ML-r²SCAN+rVV10 gives the TeO2(101)/monoclinic MoO2(010) interface (remark: this method failed a lab check) a work of separation of 0.65 J/m². ML-HSE06 hybrid DFT gives orthorhombic CsCu5S3 an electronic permittivity of 6.57. an ML model of a dielectric-dependent hybrid+SOC gives β-AlGaO3/β-Al0.75Ga1.25O3 on β-Al1.5Ga0.5O3(010) (remark: this method failed a lab check) an electron barrier from the first layer into the second of -0.35 eV. ML-r²SCAN with HSE06 band edges predicts that RhIn on diamond(110) (remark: this method failed a lab check) has an electron barrier of 4.13 eV. ML-r²SCAN+rVV10 gives HfTe2/monolayer SnO a unrelaxed work of separation of 0.20 J/m². ML-r2SCAN meta-GGA predicts that BaLaSbO5 (P2_1/c) has a hole mass of 4.6 m_e. ML-r2SCAN meta-GGA predicts that Ti2Nb10As5C5 (P3m1) has a predicted band gap of 0.00 eV. ML-r2SCAN meta-GGA predicts that ordered SrMgSi1.5Ge0.5O6 (P2_1) (evaluated at temperature T = 300 K) has an isotopically pure lattice thermal conductivity of 2.62 W/(m K). ML-HSE06+SOC gives the Ga0.3125In0.6875P–Ga0.125In0.875As heterointerface grown on GaAs(001) (remark: this method failed a lab check) an electron barrier from the first layer into the second of -0.57 eV. ML-r2SCAN meta-GGA gives a-(MgO)0.725(Al2O3)0.17(SiO2)0.058(TiO2)0.047 (remark: a learned potential made the glass) a formation energy of -2.95 eV/atom. ML-r2SCAN meta-GGA gives BaZnAsF (P4/nmm) a mean electron effective mass of 0.239 m_e. ML-r2SCAN meta-GGA gives the (100) surface of LiGdOF2 (Pnma) an ionization energy of 6.06 eV. ML-r2SCAN meta-GGA gives Sr3Ca3GeNi4O15 (P1) a shear modulus of 66 GPa. ML-r2SCAN meta-GGA predicts that Y2Ge4PdPt3 (P63/mmc) has a phonon-limited resistivity at 300 K of 34.2 μΩ cm. ML-r²SCAN+D3 predicts that a-Ge41Te59 (at.%) (remark: a learned potential made the glass) has a formation energy of 0.05 eV/atom. ML-HSE06 hybrid DFT gives Cs2CeLu2S6 (C2/m) a predicted band gap of 2.42 eV. ML-r²SCAN+D3 predicts that amorphous Ge7Se93 (remark: a learned potential made the glass) has a formation energy of 0.03 eV/atom. ML-r²SCAN+U predicts that TiAl2O5 (C2/c) has a bulk modulus of 232 GPa. ML-r²SCAN+rVV10 with HSE06 band edges predicts that Pt(100) on BaWO4(001) (remark: this method failed a lab check) has an electron barrier of 2.52 eV. ML-HSE06+SOC gives the CdTe0.8125Se0.1875–Hg0.3125Mg0.6875Se0.3125Te0.6875 heterointerface grown on Zn0.1875Cd0.8125Te(001) (remark: this method failed a lab check) an electron barrier from the first layer into the second of 0.11 eV. ML-r2SCAN meta-GGA gives a-ZnO–Nb2O5–WO3 (85.3 mol% ZnO, 5.3 mol% Nb2O5, 9.5 mol% WO3) (remark: a learned potential made the glass) a static dielectric constant of 15.6. ML-r2SCAN meta-GGA predicts that La2RhAuZn (P2_1/m) has a plasma frequency of 2.86 eV. ML-r2SCAN meta-GGA gives filled skutterudite BaRu4P12 a phonon-limited resistivity at 300 K of 138 μΩ cm. ML-r²SCAN+rVV10 predicts that the AgScSe2(10-10)/Ga2Te5(101) interface (remark: this method failed a lab check) has a work of separation of 0.59 J/m².